tetragonal Mg3Ag7Zn2 [I4/mmm] | ML-r2SCAN (remark: without LO-TO splitting) | highest Γ-point phonon frequency: 244 1/cm
monoclinic BaAl4Te7 [Pc] | ML-r2SCAN+rVV10 (remark: without LO-TO splitting) | highest Γ-point phonon frequency: 374 1/cm
monoclinic ZrTiV3Si4 [P21/c] | ML-r2SCAN (remark: without LO-TO splitting) | highest Γ-point phonon frequency: 489 1/cm
Ca2Ti3O8 [P31c] | ML-r2SCANh (remark: without LO-TO splitting) | highest Γ-point phonon frequency: 749 1/cm
ZrW2O8 [P213] | ML-r2SCANh (remark: without LO-TO splitting) | highest Γ-point phonon frequency: 1071 1/cm
orthorhombic La4Ge8Rh [Cmce] | ML-r2SCAN (remark: without LO-TO splitting) | highest Γ-point phonon frequency: 238 1/cm
tetragonal Nb2CrPtSn2 [I-42d] | ML-r2SCAN (remark: without LO-TO splitting) | highest Γ-point phonon frequency: 266 1/cm
monoclinic SrZrN2 [C2] | ML-r2SCAN (remark: without LO-TO splitting) | highest Γ-point phonon frequency: 739 1/cm
monoclinic NdAc7O8Te4 [P21/m] | ML-B3LYP (remark: without LO-TO splitting) | highest Γ-point phonon frequency: 510 1/cm
Cs4KRb3Pb4F24 [P21/c] | ML-r2SCAN (remark: without LO-TO splitting) | highest Γ-point phonon frequency: 531 1/cm
brucite-type Co(OH)2 | ML-r2SCAN+U+rVV10 (remark: without LO-TO splitting) | highest Γ-point phonon frequency: 3775 1/cm
triclinic C18H12FNO3 [P-1] | ML-r2SCAN+rVV10 (remark: without LO-TO splitting) | highest Γ-point phonon frequency: 3158 1/cm
orthorhombic Nb14S5 [Pnma] | ML-r2SCAN (remark: without LO-TO splitting) | highest Γ-point phonon frequency: 398 1/cm
monoclinic Mg4FeCoH8 [C2/c] | ML-r2SCAN (remark: without LO-TO splitting) | highest Γ-point phonon frequency: 1731 1/cm
TiMnNbP2Ru3O12 [P4/mmm] | ML-r2SCAN+U (remark: without LO-TO splitting) | highest Γ-point phonon frequency: 993 1/cm
Mg3(PO4)2 [P21/c] | ML-r2SCAN+U (remark: without LO-TO splitting) | highest Γ-point phonon frequency: 1166 1/cm
rhombohedral KNb2BiO7 [R3] | ML-r2SCAN (remark: without LO-TO splitting) | highest Γ-point phonon frequency: 878 1/cm
Cd2NiTa2O8 [C2/c] | ML-r2SCAN+U (remark: without LO-TO splitting) | highest Γ-point phonon frequency: 824 1/cm
monoclinic CaBaNiFeO6 [Pc] | ML-r2SCAN+U (remark: without LO-TO splitting) | highest Γ-point phonon frequency: 641 1/cm
tetragonal Hf2SnSe3O3 [P42/mnm] | ML-r2SCANh (remark: without LO-TO splitting) | highest Γ-point phonon frequency: 655 1/cm
trigonal Y2LuN3 [P-3m1] | ML-r2SCAN (remark: without LO-TO splitting) | highest Γ-point phonon frequency: 547 1/cm
monoclinic RbBaPbF5 [Cc] | ML-r2SCAN+U (remark: without LO-TO splitting) | highest Γ-point phonon frequency: 356 1/cm
tetragonal ZnTl2Te4 [I-4] | ML-r2SCAN+rVV10 (remark: without LO-TO splitting) | highest Γ-point phonon frequency: 174 1/cm
BaCaCo2Cu2F12 [C2] | ML-r2SCAN+U (remark: without LO-TO splitting) | highest Γ-point phonon frequency: 509 1/cm
ZrTaO4 [C2/m] | ML-r2SCAN+U (remark: without LO-TO splitting) | highest Γ-point phonon frequency: 812 1/cm
monoclinic SrCaScBiO5 [P21/c] | ML-r2SCAN (remark: without LO-TO splitting) | highest Γ-point phonon frequency: 630 1/cm
cubic Ti3CO4 [F-43m] | ML-r2SCAN (remark: without LO-TO splitting) | highest Γ-point phonon frequency: 829 1/cm
GdY2IrO6 [P2/m] | ML-r2SCAN (remark: without LO-TO splitting) | highest Γ-point phonon frequency: 666 1/cm
rhombohedral MgBi2O4 [R-3m] | ML-r2SCAN+rVV10 (remark: without LO-TO splitting) | highest Γ-point phonon frequency: 655 1/cm
MoCu2F6 [C2/m] | ML-r2SCAN (remark: without LO-TO splitting) | highest Γ-point phonon frequency: 545 1/cm
Li2LaIrH8 [P-4] | ML-r2SCAN (remark: without LO-TO splitting) | highest Γ-point phonon frequency: 1950 1/cm
orthorhombic WMo2Ni3Pd3 [Pmmm] | ML-r2SCAN (remark: without LO-TO splitting) | highest Γ-point phonon frequency: 266 1/cm